Formula, Functional, Interface energy [J/m²]
SrGe on an AlGaN₂(0001̄) substrate, ML-r2SCAN, 1.41
RhSn on BP(001), ML-r2SCAN, 1.06
ZrPd3 on AlAs(110), ML-r2SCAN, 1.00
Rh₂Sn on a Ge(111) substrate, ML-r2SCAN, 0.06
PtSn on an InAlP₂(110) substrate, ML-r2SCAN, 0.72
ZrPd₃ on a CdS(101̄0) substrate, ML-r2SCAN, 0.81
Hf₅Ge₃ on an AlN(101̄0) substrate, ML-r2SCAN, 2.00
ScAg₄ on a c-BN(110) substrate, ML-r2SCAN, 3.04
RhTe on an AlGaN₂(0001) substrate, ML-r2SCAN, 1.45
PtTe on AlGaN2(0001), ML-r2SCAN, 1.29
Ti₂AlN on an O-terminated diamond(111) substrate, ML-r2SCAN, -7.10
"ScB₁₂ on a Si(001) substrate, with segregated Hf", ML-r2SCAN, 0.90
TiPt₈ on a Ge(001) substrate, ML-r2SCAN, -0.42
ZrH on an AlGaN₂(0001̄) substrate, ML-r2SCAN, -1.35
TaV2 on AlGaAs2(110), ML-r2SCAN, 0.50
W on ZnSe(110), ML-r2SCAN, 2.14